Surrogate-model predictions for materials that may not exist (not calculations)

Calculations on ReMg2AcNa2C2O12 (space group P-42m, No. 111) with ML-HSE06 yield an estimated band gap of 2.8 eV.
Calculations on Sr3Ge6O12N2 (space group I-42m, No. 121) with ML-HSE06 yield an estimated band gap of 4.5 eV.
Calculations on Ag6Sr2Ba (space group P6/mmm, No. 191) with ML-HSE06 yield an estimated band gap of 0.0 eV.
Calculations on MnBiSbO6 (space group P-31c, No. 163) with ML-HSE06 yield an estimated band gap of 2.6 eV.
Calculations on WSeO4 (space group Pbam, No. 55) with ML-HSE06+D3 yield an estimated band gap of 1.9 eV.
Calculations on ZrCa6Te8 (space group Fm-3m, No. 225) with ML-G0W0 with spin-orbit coupling yield an estimated band gap of 2.0 eV.
With ML-HSE06, we obtain for ZrGe8Si3Te24 (space group C2, No. 5) an estimated band gap of 1.0 eV.
Calculations on Cr2Sc7MgY7Ba14O42 (space group R3c, No. 161) with ML-DD-RSH-CAM with spin-orbit coupling yield an estimated band gap of 3.4 eV.
With ML-HSE06, we obtain for Lu3CuNTe (space group P21/m) an estimated band gap of 0.0 eV.
Calculations on SbC2N2H5F6 (space group P21/c) with ML-HSE06 yield an estimated band gap of 6.8 eV.
Calculations on Mg5Zn3O8 (space group I4/mmm) with ML-HSE06 yield an estimated band gap of 4.1 eV.
Calculations on Sr3Ta3MnFeO13 (space group Cm) with ML-HSE06 yield an estimated band gap of 2.2 eV.